Estimates, from a fitted model

pretty sure the ML-estimated electron affinity of GeO is 3.56 eV

pretty sure the ML-estimated static dielectric constant ε_s of BaNb2Bi2O9 is 136

pretty sure the ML-estimated band gap energy of NaGa3SiSe7 [P63] is 2.96 eV

pretty sure the ML-estimated minimum direct gap of Cd0.91Cu0.09O is 1.7 eV

pretty sure the ML-estimated band gap energy of SrBaSiO4 is 6.90 eV

pretty sure the ML-estimated atomic volume Ω of K3Ta2SbTe11 is 33 Å³ per atom

pretty sure the ML-estimated refractive index of K2Pd6O13 (No. 12) is 2.8

pretty sure the ML-estimated refractive index of Rb3VCl6 is 1.6

pretty sure the ML-estimated Young's modulus E of Na3La4AsO10 is 110 GPa

pretty sure the ML-estimated melting point of BaCl2O4 [Pbcn] is 836 kelvin

pretty sure the ML-estimated Debye temperature Θ_D of CaYb2NiO5 (No. 71) is 420 K

pretty sure the ML-estimated band gap energy of ZnO0.21S0.79 is 3.20 eV

pretty sure the ML-estimated C12 of Cd2Ge is 77 GPa

pretty sure the ML-estimated thermal conductivity of Cs3Bi2H6Cl3 is 0.75 W/(m K)

pretty sure the ML-estimated band gap energy of CuCeP2S6 is 1.67 eV

pretty sure the ML-estimated high-frequency dielectric constant of GdYbO3 is 4.2